Output of a DFT surrogate for real and hypothetical materials (not calculations).

melt-quenched amorphous Ga19Ge6S75 / ML-r2SCAN+D3 (remark: a learned potential made the glass) / estimated E_gap (excl. tail states): 1.78 eV
amorphous Ga34Sb22Te29Se15 / ML-r2SCAN+D3 (remark: a learned potential made the glass) / estimated E_gap (excl. tail states): 1.33 eV
melt-quenched amorphous Si27As13Se60 / ML-r2SCAN+D3 (remark: a learned potential made the glass) / estimated E_gap (excl. tail states): 2.20 eV
melt-quenched amorphous (Al2O3)0.35(SiO2)0.571(La2O3)0.079 / ML-HSE06 hybrid DFT (remark: a learned potential made the glass) / estimated energy gap including band tails: 5.56 eV
melt-quenched amorphous Ga16Ge11As42S31 / ML-HSE06 hybrid DFT (remark: a learned potential made the glass) / estimated E_gap (excl. tail states): 1.99 eV
amorphous Ga15As7Te78 / ML-r2SCAN+D3 (remark: a learned potential made the glass) / estimated E_gap (excl. tail states): 0.91 eV
melt-quenched amorphous As38Te9S53 / ML-HSE06 hybrid DFT (remark: a learned potential made the glass) / estimated E_gap (excl. tail states): 2.33 eV
melt-quenched amorphous Ge19As36Se11S34 / ML-r2SCAN+D3 (remark: a learned potential made the glass) / estimated E_gap (excl. tail states): 1.70 eV
amorphous Al47Sb41Ta12 oxynitride with 14% N / ML-HSE06 hybrid DFT (remark: a learned potential made the glass) / estimated energy gap including band tails: 3.49 eV
melt-quenched amorphous (SiO2)0.944(MgO)0.041(Al2O3)0.015 / ML-r2SCAN meta-GGA (remark: a learned potential made the glass) / estimated energy gap including band tails: 5.02 eV
amorphous Si54Al32Y14 oxide / ML-r2SCAN meta-GGA (remark: a learned potential made the glass) / estimated energy gap including band tails: 4.63 eV
amorphous Sb12Ge6Si3Se79 / ML-HSE06 hybrid DFT (remark: a learned potential made the glass) / estimated E_gap (excl. tail states): 1.93 eV
melt-quenched amorphous Ge17Si8As26Te45Se4 / ML-HSE06 hybrid DFT (remark: a learned potential made the glass) / estimated E_gap (excl. tail states): 1.47 eV
melt-quenched amorphous As12S88 / ML-r2SCAN+D3 (remark: a learned potential made the glass) / estimated E_gap (excl. tail states): 2.36 eV
melt-quenched amorphous Si0.75Mg0.21Sc0.04O0.922N0.565 / ML-HSE06 hybrid DFT (remark: a learned potential made the glass) / estimated energy gap including band tails: 4.27 eV
melt-quenched amorphous Sc0.52Si0.42Ta0.06O0.885N0.59 / ML-r2SCAN meta-GGA (remark: a learned potential made the glass) / estimated energy gap including band tails: 2.95 eV
melt-quenched amorphous Ti0.61Si0.39O1.15N0.567 / ML-HSE06 hybrid DFT (remark: a learned potential made the glass) / estimated energy gap including band tails: 2.88 eV
amorphous Si42Mg30Y28 oxide / ML-r2SCAN meta-GGA (remark: a learned potential made the glass) / estimated energy gap including band tails: 4.47 eV
amorphous Ge26Si11Se50S13 / ML-HSE06 hybrid DFT (remark: a learned potential made the glass) / estimated E_gap (excl. tail states): 2.39 eV
melt-quenched amorphous (Al2O3)0.348(SiO2)0.551(La2O3)0.101 / ML-HSE06 hybrid DFT (remark: a learned potential made the glass) / estimated energy gap including band tails: 5.57 eV
amorphous Si84Al8Y8 oxynitride with 8% N / ML-r2SCAN meta-GGA (remark: a learned potential made the glass) / estimated energy gap including band tails: 4.17 eV
melt-quenched amorphous (La2O3)0.303(SiO2)0.592(Al2O3)0.106 / ML-HSE06 hybrid DFT (remark: a learned potential made the glass) / estimated energy gap including band tails: 5.68 eV
melt-quenched amorphous Ge26Si20Se14S40 / ML-HSE06 hybrid DFT (remark: a learned potential made the glass) / estimated E_gap (excl. tail states): 2.43 eV
melt-quenched amorphous (SiO2)0.586(La2O3)0.274(MgO)0.14 / ML-HSE06 hybrid DFT (remark: a learned potential made the glass) / estimated energy gap including band tails: 5.67 eV